ML-r²SCAN+rVV10 gives As2SeS2 (C2/m) an electron effective mass of 0.3 m_e. ML-r²SCAN with HSE06 band edges gives a substitutional zinc impurity at the scandium site in ScAlP2 (No. 122) (growth conditions most conducive to defect formation) (remark: further charges may be stable) an E_form (E_F at midgap) of 0.7 eV. ML-r²SCAN+rVV10 gives Be15H14ClP (No. 9) an effective mass of a hole (m*_h) of 3.2 m_e. ML-HSE gives Al2Pb3Se2O6 (No. 19) a high-frequency relative permittivity of 5.2. ML-r²SCAN with HSE06 band edges gives a substitutional chlorine impurity at the fluorine site in aluminium fluoride (No. 167) (growth conditions most conducive to defect formation) (remark: further charges may be stable) an E_form (E_F at midgap) of 1.3 eV. ML-r²SCAN+rVV10 predicts that monolayer SnS2 on HfTe2 has an unrelaxed separation energy per unit area of 0.2 J/m2. ML-r²SCAN+rVV10 gives C15 NdMg2(110) on a cubic SrN2O6(111) substrate (remark: this method failed a lab check) a W_sep of 4.6 J/m2. ML-HSE gives Mg4HgCd2ZnSb16 (I222) an estimated energy gap of 1.0 eV. ML-r²SCAN predicts that Rb3LiH4 (No. 65) has an effective mass of a hole (m*_h) of 1.5 m_e. ML-r²SCAN+rVV10 predicts that melt-quenched amorphous HfSiAlTiOx (Hf:Si:Al:Ti = 73:13:7:7) (remark: a learned potential made the glass) has a Young modulus of 134 GPa. ML-r²SCAN with HSE06 band edges gives F on S's site in Lu5GaS9 (P-1) (remark: further charges may be stable) a (1+/0) charge transition level above the VBM of 2.7 eV. ML-r²SCAN with HSE06 band edges gives a cesium antisite on the indium site in Cs2InCrF6 (No. 225) (growth conditions most conducive to defect formation) (remark: further charges may be stable) an E_form (E_F at midgap) of 0.3 eV.